Estimates, from a fitted model

For each compound: ML-estimated highest phonon frequency [cm⁻¹]; ML-estimated formation enthalpy [eV per atom]; ML-estimated bulk modulus [GPa]; ML-estimated volume per atom [Å³]; ML-estimated Debye temperature θ_D [kelvins]
CrSeBr 294, -0.86, 19, 23.5, 213
Ba2Ir3O8 662, -1.66, 130, 14.32, 298
Li0.78La2Cu0.22O4 674, -3.22, 110, 13.78, 381
MgSnAs2 300, -0.37, 54, 27.1, 265
GdTiNbO6 855, -3.34, 150, 12.24, 473
Rb2NaBa(TlN)6 638, 0.06, 38, 21.6, 169
Sr2FeF6 484, -3.60, 69, 14.48, 353
ZrAg3Sb2Te9 191, -0.31, 38, 28.9, 162